Estimates for ideal, clean interfaces

## hexagonal Sm (0001)/rhombohedral MgB9N (0001) interface
ML-estimated r2SCAN+rVV10 results
remark: this method failed a lab check: work of separation
work of separation: 2.64 J m⁻²

## orthorhombic Y4C5 (010)/scheelite CaWO4 (101) interface
ML-estimated r2SCAN+rVV10 results
remark: this method failed a lab check: work of separation
work of separation: 1.11 J m⁻²

## hexagonal Nb3S4 (10-10)/cubic Ar (111) interface
ML-estimated r2SCAN+rVV10 results
remark: this method failed a lab check: work of separation
work of separation: 0.19 J m⁻²

## rhombohedral Bi2GeTe4 (0001)/cubic AlSb (111)B interface
ML-estimated r2SCAN+rVV10 results
work of separation: 0.39 J m⁻²

## layered LiNbO2 (0001)/foordite SnNb2O6 (100) interface
ML-estimated r2SCAN+rVV10 results
work of separation: 1.23 J m⁻²

## face-centered cubic Ag (111)/hexagonal CdSe (0001)B interface
ML-estimated r2SCAN+rVV10 results
remark: this method failed a lab check: work of separation
work of separation: 0.98 J m⁻²

## Pm-3m LaMg(110) on Fm-3m Li2S(110)
ML-estimated r2SCAN+rVV10 results
remark: this method failed a lab check: work of separation
work of separation: 1 J m⁻²

## I4/mcm Mo5Ge3(101) on Cmc21 Si2N2O(100)
ML-estimated r2SCAN+rVV10 results
remark: this method failed a lab check: work of separation
work of separation: 2.99 J m⁻²

## tetragonal YPO4 (100)/rhombohedral RbYS2 (0001) interface
ML-estimated r2SCAN+rVV10 results
work of separation: 0.24 J m⁻²

## hexagonal CuS (0001)/wurtz-stannite Cu2HgSiS4 (010) interface
ML-estimated r2SCAN+rVV10 results
remark: this method failed a lab check: work of separation
work of separation: 0.84 J m⁻²

## L12 VIr3 (110)/cubic BaO (100) interface
ML-estimated r2SCAN+rVV10 results
remark: this method failed a lab check: work of separation
work of separation: 1.47 J m⁻²

## orthorhombic V2C (010)/orthorhombic CuTe (001) interface
ML-estimated r2SCAN+rVV10 results
work of separation: 1.69 J m⁻²

## Fm-3m LaSe(100) on F-43m BeTe(110)
ML-estimated r2SCAN+rVV10 results
remark: this method failed a lab check: work of separation
work of separation: 0.56 J m⁻²

## antiperovskite Ti3AlC (110)/cubic Ni3Ge (100) interface
ML-estimated r2SCAN+rVV10 results
work of separation: 5.38 J m⁻²

## TiAl (101)/LiF (110)
ML-estimated r2SCAN+rVV10 results
remark: this method failed a lab check: a work of adhesion's change between two substrates
work of separation: 0.72 J m⁻²

## cubic HfN (100)/cubic Yb (111) interface
ML-estimated r2SCAN+rVV10 results
work of separation: 1.69 J m⁻²

## hexagonal ScB2 (11-20)/SiO2 (001) [I-42d] interface
ML-estimated r2SCAN+rVV10 results
remark: this method failed a lab check: work of separation
work of separation: 2.72 J m⁻²

## P-6m2 WC(11-20) on P63/mmc Sm(0001)
ML-estimated r2SCAN+rVV10 results
work of separation: 3.62 J m⁻²

## tetragonal Cr5B3 (101)/L12 NbRh3 (100) interface
ML-estimated r2SCAN+rVV10 results
work of separation: 5.54 J m⁻²

## tetragonal Sn (101)/cubic HoTl (111) interface
ML-estimated r2SCAN+rVV10 results
work of separation: 1.91 J m⁻²

## trigonal IrGe4 (10-11)/rhombohedral HgIn (10-14) interface
ML-estimated r2SCAN+rVV10 results
work of separation: 1.32 J m⁻²

## P-62m Pt2Ge(10-11) on Ibam Ba2ZnAs2(010)
ML-estimated r2SCAN+rVV10 results
remark: this method failed a lab check: work of separation
work of separation: 1.75 J m⁻²

## tetragonal SrMoO4 (001)/hexagonal MgTe (11-20) interface
ML-estimated r2SCAN+rVV10 results
work of separation: 0.71 J m⁻²

## Pbcn Mo2C(111) on I4/mmm TiH2(112)
ML-estimated r2SCAN+rVV10 results
work of separation: 3.13 J m⁻²